Surrogate-model predictions

Crystal	Method	Remark	Ideal work of separation [J m-2]
Au(001) on ThO2(111) (fluorite structure)	ML-r2SCAN+rVV10	this method failed a lab check: a work of adhesion's change between two substrates	0.81
TiSi2(111) (Fddd)/Ag(110) interface	ML-r2SCAN+rVV10	-	1.92
ZrAl3(001)/Al(110) interface	ML-r2SCAN+rVV10	-	2.15
LaPb3(100)/HoHg(100) interface	ML-r2SCAN+rVV10	-	2.12
Li(110)/ScN(001) interface	ML-r2SCAN+rVV10	this method failed its lab check	1.14
Fd-3m MgCu2(110) on P-6m2 LiPd(0001)	ML-r2SCAN+rVV10	-	2.89
Pd7Se4(010)/CsN3(110) interface	ML-r2SCAN+rVV10	this method failed a lab check: work of separation	0.23
CdSnAs2(110)/B(11-20) interface	ML-r2SCAN+rVV10	-	1.55
Mo3Ga(110)/Na(110) interface	ML-r2SCAN+rVV10	-	1.43
MoP(10-10)/K2PtS2(001) interface	ML-r2SCAN+rVV10	this method failed a lab check: work of separation	0.54
Nb2AlC(0001)/Ti2AlC(0001) interface	ML-r2SCAN+rVV10	-	5.32
Pm-3m YMg(100) on I-42d CuGaSe2(110)	ML-r2SCAN+rVV10	this method failed a lab check: work of separation	2.9
CuZn(110)/MoN(10−11) interface	ML-r2SCAN+rVV10	this method has passed no lab check, and failed one on pairs that react	2.91
Pm-3m PaIr3(100) on Pm-3m ScPt3(111)	ML-r2SCAN+rVV10	-	4.18
CoPt(101)/CaAg(010) interface	ML-r2SCAN+rVV10	-	2.66
VIr3(110)/RuO2(110) interface	ML-r2SCAN+rVV10	-	3.33
I-43d Bi4Si3O12(110) on P42/mcm AgTaF6(001)	ML-r2SCAN+rVV10	-	0.62
WN(0001)/hexagonal Si3N4(10-10) interface	ML-r2SCAN+rVV10	this method failed a lab check: work of separation	3.91
Fm-3m LaMg3(100) on I41md NbAs(001)	ML-r2SCAN+rVV10	-	3.09
YB2(11-20)/Zr3GeO8(101) interface	ML-r2SCAN+rVV10	this method failed a lab check: work of separation	2.79
NiAs(10-10)/Sn(100) interface	ML-r2SCAN+rVV10	-	1.32
AgI(111)B/InSbS3(001) interface	ML-r2SCAN+rVV10	-	0.26
Sc2C(10-10)/BaPdS2(010) interface	ML-r2SCAN+rVV10	this method failed a lab check: work of separation	2.01
Pm-3n Nb3Au(110) on Fdd2 Au2O3(010)	ML-r2SCAN+rVV10	this method failed a lab check: work of separation	6.31